Within ML-hybrid DFT (HSE06), Sr4GdSe5 in I4/mmm is found to have a predicted band gap of 0.00 eV. Within ML-hybrid DFT (HSE06), H₃₁C₂₂N₆O₆ in P-1 is found to have a predicted band gap of 3.05 eV. SrCa₁₅Cu₁₈O₃₇ in Cm was studied in ML-hybrid DFT (HSE06), where its predicted band gap equals 0.00 eV. Within an ML model of an optimally tuned hybrid with spin-orbit coupling, Zn₂CrSbO₆ in Pmn2₁ is found to have a predicted band gap of 3.79 eV. Within ML-G0W0 with spin-orbit coupling, Pb₂H₃(ScH) in P2₁/m is found to have a predicted band gap of 0.58 eV. Within ML-hybrid DFT (HSE06), ScBe₃Zn₁₀CuTe₁₅ in C2/m is found to have a predicted band gap of 1.61 eV. Cu₂TeBr₆ in R-3 was studied in ML-hybrid DFT (HSE06), where its predicted band gap equals 2.27 eV. BaLaPdO₂(BO₃) in P4bm was studied in ML-hybrid DFT (HSE06), where its predicted band gap equals 2.48 eV.